Machine-learning estimates, not calculations

According to surrogate HSE06, the nearest-neighbour configuration of C substituting for Te and B occupying one Zn site in zinc-blende ZnTe has a binding energy (attraction positive) for B_Zn(+1) + C_Te(0) → B_Zn–C_Te(+1) of 0.17 eV. According to ML-estimated HSE06, interstitial Cr beside Ti on the Al site in zinc-blende AlAs (F-43m) has a binding energy (positive if they attract) (between neutral defects) of 0.58 eV.